Approximate values from a learned model for materials that may not exist

ML-r²SCAN+rVV10 predicts that LiInS2 [Pnnm] has an E_form of -1.10 eV per atom.

ML-r²SCAN+U gives SrCuMn2O5 [Pbcn] an E_form of -2.06 eV per atom.

ML-r2SCAN predicts that CaIn10O16 [R3m] has an E_form of -1.88 eV per atom.

ML-HSE06 gives InB3N4 [Cm] an E_form of -0.64 eV per atom.

ML-HSE06 gives Rb2Cu3O4 [C2/m] an E_form of -0.88 eV per atom.

ML-r²SCAN+U predicts that Cs2CoP4O12 [P21/c] has an E_form of -2.43 eV per atom.

ML-r2SCAN gives PbTi13N13 [P4/nmm] an E_form of -1.80 eV per atom.

ML-r2SCAN predicts that ZnNiBi2F12 [Pca21] has an E_form of -2.28 eV per atom.

ML-r2SCAN gives La3CP [Cmcm] an E_form of -0.80 eV per atom.

ML-r2SCAN predicts that Zr2Mn12GaFe6Au3 [Ibam] has an E_form of -0.10 eV per atom.

ML-r2SCAN gives CaMgMo2N4 [P-3m1] an E_form of -1.03 eV per atom.

ML-r2SCAN gives Hf3ScFe12B8 [P6/mmm] an E_form of -0.34 eV per atom.

ML-r2SCAN gives Hf6Fe2Ag3PtAu2 [I4/mmm] an E_form of -0.36 eV per atom.

ML-r²SCANh gives CuCd2InS4 [P63/mmc] an E_form of -0.68 eV per atom.

ML-r²SCAN+rVV10 gives Si14Ge7S9 [P-6m2] an E_form of -0.30 eV per atom.

ML-r2SCAN gives Cs4K4As2Se [R-3] an E_form of -0.71 eV per atom.